ML estimates for materials that may not exist (not calculations):

ML-r2SCAN+rVV10 run on C7H6O4N3S2Br (space group P1, no. 1) finished: hole mass = 7 m_e